These calculated values have been blurred a little, so none is exact.

[approximate r2SCAN meta-GGA] The free energy of grain boundary segregation for rhodium containing dissolved indium at 500 kelvin is -0.6 eV.
In the case of rhodium containing dissolved scandium at 450 kelvin, the free energy of grain boundary segregation from approximate r2SCAN meta-GGA is about -0.5 eV.
The approximate r2SCAN meta-GGA value of the free energy of grain boundary segregation for molybdenum containing dissolved carbon at 500 kelvin is about -2.08 eV.
For platinum containing dissolved bromine at 500 kelvin, the approximate r2SCAN meta-GGA free energy of grain boundary segregation is -1.10 eV.
Applied to gold containing dissolved rhenium at 400 kelvin, approximate r2SCAN meta-GGA gives the free energy of grain boundary segregation as about 0.0 eV.
For cobalt containing dissolved tungsten at 800 kelvin, approximate r2SCAN meta-GGA gives the free energy of grain boundary segregation as -0.06 eV.
The approximate r2SCAN meta-GGA data give the free energy of grain boundary segregation for As in Ru at 550 K as about -1.14 eV.
The approximate r2SCAN meta-GGA functional places the free energy of grain boundary segregation for W in Ir at 600 K at -0.29 eV.
The predicted free energy of grain boundary segregation for platinum containing dissolved titanium at 500 kelvin, using approximate r2SCAN meta-GGA, is -0.20 eV.
Estimated free energy of grain boundary segregation for nickel containing dissolved chromium at 650 kelvin (approximate r2SCAN meta-GGA): -0.40 eV.
For palladium containing dissolved carbon at 900 kelvin, the free energy of grain boundary segregation expected from approximate r2SCAN meta-GGA is about -0.01 eV.
As for platinum containing dissolved oxygen at 700 kelvin, the free energy of grain boundary segregation with approximate r2SCAN meta-GGA comes out at -0.32 eV.
Within approximate r2SCAN meta-GGA, the free energy of grain boundary segregation for tantalum containing dissolved tin at 400 kelvin comes to about -0.7 eV.
According to approximate r2SCAN meta-GGA, the free energy of grain boundary segregation for gold containing dissolved scandium at 750 kelvin equals -0.1 eV.
Q: What is the approximate r2SCAN meta-GGA free energy of grain boundary segregation for molybdenum containing dissolved niobium at 500 kelvin? A: about -0.3 eV.
The predicted free energy of grain boundary segregation for iridium containing dissolved molybdenum at 600 kelvin, using approximate r2SCAN meta-GGA, is about -0.27 eV.
For the free energy of grain boundary segregation for zirconium in hexagonal close-packed cobalt at 400 K, the approximate r2SCAN meta-GGA value is about -0.7 eV.
